The numbers that follow are not calculations or measurements: all are machine-learned estimates of what the specified method would give. Some random noise has been added.

Checked the ML-estimated r2SCAN interfacial work of separation for RuAl(110) on α-MoB-type WB(112) with a sheet density of 1.2e15 C atoms per cm² trapped beneath the film (remark: not checked against measurements) and got about 2.7 J/m2.
Method: ML-estimated r2SCAN+rVV10; property: relaxed adhesion energy (work per area to split the interface, minimized over which surface keeps the impurity); structure: the Ag(111)/ruthenium diboride-type OsB2(210) interface with B at a dose of 2.5e14 cm^-2 (remark: this method has passed no lab check, and failed one on pairs that react); value: 2.0 J/m².
For Sn(100) in contact with rock salt-type NbC(001) across an interface containing a sheet density of 1.1e15 H atoms per cm² (remark: not checked against measurements), we find the ML-estimated r2SCAN work of adhesion (energy per area to part the interface into relaxed surfaces, leaving the impurity where the energy is lower) to be 0.5 J/m².
Result for Sn(100) on FeSi-type CoSi(110) with 1.4e15 atoms/cm² of O where the two meet (remark: this method has passed no lab check, and failed one on pairs that react), ML-estimated r2SCAN+rVV10 level, relaxed work of adhesion: about 1.4 J/m².
For a system consisting of the Au(001)/rock salt-type VC(001) boundary decorated with 0.36 ML of O (remark: not checked against measurements), the ML-estimated r2SCAN film-substrate work of separation (including relaxation, with the impurity remaining on the surface where it is more stable) is 0.4 J/m2.
Here the interfacial work of separation for Cu(111) in contact with orthorhombic perovskite-type LaScO3(100) across an interface containing an amount of N equivalent to 0.46 ML (remark: not checked against measurements) is given by ML-estimated r2SCAN as 0.1 J/m2.
Applied to the Cd(0001)/B-ended aluminium diboride-type ZrB2(0001) junction incorporating 10.6 atoms of H per square nanometre (remark: not checked against measurements), ML-estimated r2SCAN gives the work of separation after relaxation as 0.1 J/m².
Here the relaxed adhesion energy (work per area to split the interface, minimized over which surface keeps the impurity) for a layer of Na(110) on a substrate of rock salt-type BaO(001) with 8.2e14 C atoms per square centimetre sandwiched between them (remark: not checked against measurements) is given by ML-estimated r2SCAN as about 0.6 J/m2.
This section concerns a film of In(101) on zircon-type HfSiO4(101) with a sheet density of 1.0e15 B atoms per cm² at the interface (remark: not checked against measurements), whose relaxed interfacial work of separation in ML-estimated r2SCAN is 1.06 J/m2.
Result for rock salt-type TiN(110) coated with Ir(111), with 10.3 S atoms per square nanometre at the boundary (remark: this method has passed no lab check, and failed one on pairs that react), ML-estimated r2SCAN+rVV10 level, relaxed work of separation (cost per unit area of detaching the film, with the impurity on the more favourable face): 2.3 J/m2.
